Output of a DFT surrogate for possibly hypothetical materials (not first-principles results):

ML-r2SCAN+U run on CuBa2RuO6 (P1) finished: estimated energy band gap = 0.28 eV